# ML estimates for possibly hypothetical materials (not calculations)

ML-r²SCAN+rVV10 run on KH23AuC27 [P4/n] finished: ΔE to next CB = 0.7 eV